ML-DFT-r2SCAN gives CuNb3O8 [Cmcm] a bulk modulus of 105 GPa.
ML-DFT-HSE06 predicts that As on Se's site in Nb2Pd3Se8 [Pbam] (remark: further charges may be stable) has a transition level above valence band (0/-1) of 0.41 eV.
ML-DFT-r2SCAN predicts that Ag9Au2Sb [C2/m] has a predicted band gap of 0.00 eV.
ML-DFT-r2SCAN predicts that ordered RuAs0.5P1.5 [Pm] has a predicted band gap of 0.47 eV.
ML-r2SCAN and r2SCAN+rVV10 predicts that GaNbSbO5 [C2/c] has a static dielectric constant of 31.5.
ML-DFT-HSE06 gives SbP [R3m] a predicted band gap of 0.00 eV.
ML-r2SCAN with hybrid band edges gives an a-Ti0.8Zr0.2O2 gate dielectric on silicon (remark: a learned potential made the glass; this method failed a lab check) an electron barrier of 0.18 eV.
ML-r2SCAN+rVV10 predicts that a bilayer of GaGeSe (remark: this method failed a lab check) has a work of separation of 0.251 J/m².